Q: What does ML-r²SCAN+U give for Rb2U3WSe12 in P21?
A: The energy of the next same-spin conduction band above the lowest conduction band is 0.0 eV.

Q: What does ML-r²SCAN give for LaRh₃Ga₂ in P6/mmm, no. 191?
A: The calculated density is 9 g/cm^3.

Q: What does ML-r²SCAN give for Li4RhIr3S8 in R-3m?
A: The energy separation between the two highest valence bands is 0.12 eV.

Task: estimate the ML-r²SCAN result for Sc₅Pd₆In in Immm, no. 71.
Answer: lowest plasmon energy ħω_pl 11 eV

Task: estimate the ML-r²SCAN result for Cu₃NbSe₃S in R3m, no. 160.
Answer: α_e 28 Å³ per formula unit

Q: What does ML-r²SCAN give for Ba₄GaTaO₈ in I4/mmm, no. 139 (at 300 K)?
A: The κ_lat (grain size 100 nm) is 3.3 W/(m K).

Q: What does ML-r²SCAN give for SrCaPdCu in Amm2, no. 38?
A: The v_m is 2.3 km/s.

Task: estimate the ML-r²SCAN result for Ta₅MgIn₆ in Cmmm, no. 65.
Answer: calculated density 11 g/cm^3